Q: What does an ML model of a dielectric-dependent hybrid + SOC give for the β-Al0.25In0.25Ga1.5O3/β-Ga1.25Al0.75O3 heterojunction on β-Al0.5Ga1.5O3(010) (remark: this method failed a lab check)?
A: The barrier height for holes going from β-Al0.25In0.25Ga1.5O3 to β-Al0.75Ga1.25O3 is 0.0 eV.

Task: estimate the ML model of a dielectric-dependent hybrid + SOC result for BaSnO3/KTaO3 on SrTiO3(001) (remark: this method failed a lab check).
Answer: barrier height for holes going from BaSnO3 to KTaO3 -0.2 eV

Task: estimate the ML model of a dielectric-dependent hybrid + SOC result for the Pb0.5Sr0.5TiO3/PbGe0.75Hf0.25O3 heterojunction on BaTiO3(001) (remark: this method failed a lab check).
Answer: barrier height for holes going from Sr0.5Pb0.5TiO3 to PbHf0.25Ge0.75O3 0.2 eV

Task: estimate the ML model of a dielectric-dependent hybrid + SOC result for the LaSc0.25Al0.75O3/PbTi0.75Zr0.25O3 heterojunction on YAl0.25Lu0.75O3(001) (remark: this method failed a lab check).
Answer: barrier height for holes going from LaAl0.75Sc0.25O3 to PbZr0.25Ti0.75O3 -1.0 eV

Q: What does an ML model of a dielectric-dependent hybrid + SOC give for the KTaO3/Ca0.5Sr0.5HfO3 heterojunction on CaTiO3(001) (remark: this method failed a lab check)?
A: The barrier height for holes going from KTaO3 to Sr0.5Ca0.5HfO3 is 0.0 eV.

Q: What does an ML model of a dielectric-dependent hybrid + SOC give for Sr0.5Pb0.5Zr0.75Hf0.25O3/KNbO3 on PbSnO3(001) (remark: this method failed a lab check)?
A: The barrier height for holes going from Sr0.5Pb0.5Zr0.75Hf0.25O3 to KNbO3 is 0.6 eV.

Task: estimate the ML model of a dielectric-dependent hybrid + SOC result for the Bi0.5La0.5ScO3/BiInO3 heterojunction on LaGa0.5Sc0.5O3(001) (remark: this method failed a lab check).
Answer: barrier height for holes going from La0.5Bi0.5ScO3 to BiInO3 0.0 eV

Task: estimate the ML model of a dielectric-dependent hybrid + SOC result for the BaSnO3/SrZrO3 heterojunction on LaScO3(001) (remark: this method failed a lab check).
Answer: barrier height for holes going from BaSnO3 to SrZrO3 -0.1 eV

Task: estimate the ML model of a dielectric-dependent hybrid + SOC result for the LaScO3/KTaO3 heterojunction on NdScO3(001) (remark: this method failed a lab check).
Answer: barrier height for holes going from LaScO3 to KTaO3 0.0 eV

Q: What does an ML model of a dielectric-dependent hybrid + SOC give for β-Al0.75Ga1.25O3/β-Al0.25In0.25Ga1.5O3 on β-Al0.25Ga1.75O3(010) (remark: this method failed a lab check)?
A: The barrier height for holes going from β-Al0.75Ga1.25O3 to β-Al0.25In0.25Ga1.5O3 is 0.0 eV.

Q: What does an ML model of a dielectric-dependent hybrid + SOC give for the LaAlO3/NaSbO3 heterojunction on AgTaO3(001) (remark: this method failed a lab check)?
A: The barrier height for holes going from LaAlO3 to NaSbO3 is 0.8 eV.

Task: estimate the ML model of a dielectric-dependent hybrid + SOC result for β-Al1.5Ga0.5O3/β-Al0.75Ga1.25O3 on β-Ga2O3(001) (remark: this method failed a lab check).
Answer: barrier height for holes going from β-Al1.5Ga0.5O3 to β-Al0.75Ga1.25O3 -0.2 eV